Estimates, from a fitted model

Columns: ML-estimated Debye temperature [K]; ML-estimated linear thermal expansion coefficient [10⁻⁶/K]; ML-estimated thermal conductivity [W/(m K)]; ML-estimated enthalpy of formation from the elements [eV/atom]; ML-estimated atomic volume [Å³]
Nb0.72Mo0.28B2 = 830 7.1 66 -0.65 8.85
AlHf2N = 420 7.4 30.9 -1.16 15.43
HoNi4Mg = 352 12.8 24.6 -0.39 14.25
Re6.65Pr0.35Nb3 = 267 6.2 10.4 -0.12 16.33
BiLiSe2 = 204 21.8 0.81 -0.73 24.1
MgSr2BaSi2O8 = 484 12.1 2.39 -3.37 13.11
Ni0.15Pd2.85C = 270 11.8 16.7 0.04 12.63
Au6PdYb2 = 171 15.0 29.8 -0.60 18.13
SrZnAsF = 323 17.4 2.32 -2.05 19.33
GaNaS2 = 265 16.4 3.50 -1.18 22.3
Y4Sb7 = 237 14.0 10.1 -0.93 27.2
CaFe2P0.8As1.2 = 302 14.8 3.61 -0.71 16.16
IPtSi = 188 15.5 4.06 -0.48 24.7
GaK6As3 = 193 31.7 0.96 -0.57 33.9
Al0.1In0.9Sb = 210 5.6 4.94 -0.16 33.6
CoCr0.08Nb0.72Sb = 352 9.6 4.24 -0.32 17.63